Machine-learning estimates, not calculations

ML-r2SCAN+rVV10 run on Ta5Ge3(110) deposited on Mo(110) finished: ideal work of separation (W_sep) = 5.2 J/m²
ML-r2SCAN+rVV10 run on LaS(100) deposited on cubic La(100) finished: ideal work of separation (W_sep) = 1.2 J/m²
ML-r2SCAN+rVV10 run on Ni(111) deposited on Nb21S8(100) finished: ideal work of separation (W_sep) = 3.6 J/m²
ML-r2SCAN+rVV10 run on CuAu3(111) deposited on PbO(100) (remark: this method failed a lab check: work of separation) finished: ideal work of separation (W_sep) = 0.6 J/m²